Machine-learning estimates, not calculations

Within ML-r2SCAN+rVV10, AgScO$_{2}$(11$\bar{2}$0) (R$\bar{3}$m) on a LiCl(100) (Fm$\bar{3}$m) substrate is found to have an interfacial work of separation of 0.65 J/m^2.
GeTe(110) (Fm$\bar{3}$m) on a CaSnF$_{6}$(01$\bar{1}$2) (R$\bar{3}$) substrate was studied in ML-r2SCAN+rVV10, where its interfacial work of separation equals 0.35 J/m^2.
Within ML-r2SCAN+rVV10, Mo$_{3}$B$_{2}$(110) (P4/mbm) on a CaCd$_{2}$Sb$_{2}$(01$\bar{1}$1) (P$\bar{3}$m1) substrate (remark: this method failed a lab check: work of separation) is found to have an interfacial work of separation of 2.46 J/m^2.
InTe(111) (Fm$\bar{3}$m) on a MgAl$_{2}$Se$_{4}$(0001) (R$\bar{3}$m) substrate was studied in ML-r2SCAN+rVV10 (remark: this method failed a lab check: work of separation), where its interfacial work of separation equals 0.2 J/m^2.
Within ML-r2SCAN+rVV10, TiSi$_{2}$(001) (Cmcm) on an Ag$_{2}$BaSnS$_{4}$(001) (I222) substrate (remark: this method failed a lab check: work of separation) is found to have an interfacial work of separation of 1.17 J/m^2.
Within ML-r2SCAN+rVV10, Os(0001) (P6$_{3}$/mmc) on a Nb$_{5}$N$_{6}$(0001) (P6$_{3}$/mcm) substrate is found to have an interfacial work of separation of 2.74 J/m^2.
Pt$_{2}$B(0001) (P6$_{3}$/mmc) on a Li$_{2}$Te(111) (Fm$\bar{3}$m) substrate was studied in ML-r2SCAN+rVV10 (remark: this method failed a lab check: work of separation), where its interfacial work of separation equals 1.3 J/m^2.
Pd$_{3}$S(001) (Cmcm) on a Ti(0001) (P6$_{3}$/mmc) substrate was studied in ML-r2SCAN+rVV10, where its interfacial work of separation equals 4.18 J/m^2.
Within ML-r2SCAN+rVV10, Pm-3m RuAl(111) on Cmcm VB(010) is found to have an interfacial work of separation of 5.54 J/m^2.
Within ML-r2SCAN+rVV10, Ac(100) (Fm$\bar{3}$m) on an Ir$_{4}$Si$_{5}$(001) (P2$_{1}$/m) substrate is found to have an interfacial work of separation of 2.63 J/m^2.
Within ML-r2SCAN+rVV10, Ti$_{5}$Al$_{2}$C$_{3}$(0001) (R$\bar{3}$m) on a MgB$_{9}$N(0001) (R$\bar{3}$m) substrate (remark: this method failed a lab check: work of separation) is found to have an interfacial work of separation of 3.52 J/m^2.
Within ML-r2SCAN+rVV10, I4/mmm TiAl3(001) on P4/nmm NdOBr(001) (remark: this method failed a lab check: work of separation) is found to have an interfacial work of separation of 0.41 J/m^2.